These calculated values have been blurred a little, so none is exact

approximate HSE06 predicts that N on O's site next to Nb on Hf's site in monoclinic HfO2 in P21/c has a binding energy Eb (energy released on pairing) for Fermi level at the conduction band minimum of -0.36 eV.